Surrogate-model predictions

Q: What does ML-predicted HSE06 give for S on O's site next to Y on Hf's site in monoclinic HfO2 (remark: shallow levels aren't counted)?
A: The transition level for +5/+3 relative to the VBM is 1.23 eV.